Ba4HfS6 (No. 167) | ML-r2SCAN+rVV10 | effective mass of electrons 1.3 m₀